These calculated values have been blurred a little, so none is exact

Calculations on substitutional Li on the Al site as a nearest neighbour of Sc occupying one Al site in wurtzite AlN with approximate HSE06 yield a defect-pair binding energy for Li_Al(-2) + Sc_Al(0) → Li_Al–Sc_Al(-2) of 0.14 eV.

Calculations on Ge occupying one C site directly beside Al at a site normally held by C in diamond (C) with approximate HSE06 yield a ε(0/-1) − E_V of 3.23 eV.

With approximate HSE06, we obtain for Sc substituting for Hf as a nearest neighbour of a vacancy on the O sublattice in monoclinic HfO2 a transition level above valence band (+2/+1) of 1.01 eV.

With approximate HSE06, we obtain for phosphorus migration by the interstitial mechanism in GeO2 [P42/mnm] (rutile, charge +3) a long-range migration barrier (in all three dimensions) of 3.03 eV.